# Neural-network predictions for known or invented materials

| Crystal | Symmetry | Case | Method | Result |
|---|---|---|---|---|
| La2Rh2Mn | Immm | (103) surface | an ML model of the study of adsorption in HSE06 (starting from r2SCAN+rVV10's structures) | Ead of S using HSE06 -2.90 eV |
| cubic Gd₄Ru₆O₁₉ | I23 | (110) surface plane | ML-r²SCAN | DFT-r2SCAN adsorption energy of atomic fluorine -1.05 eV |